| crystal | space group | method | predicted band gap [eV] |
|---|---|---|---|
| aluminum tantalum oxide AlTa3O8 | No. 14 | ML-HSE06 | 1.07 |
| Cs2Tl2PbO6 | C2/m | ML-HSE06 | 2.17 |